ML-r2SCAN meta-GGA predicts that YWN<sub>3</sub> (Pnma) has a formation energy per atom of -1.17 eV per atom.
ML-r2SCAN meta-GGA predicts that Pr2Bi2Mo3O15 (P1) has a modulus of elasticity in shear of 33.4 GPa.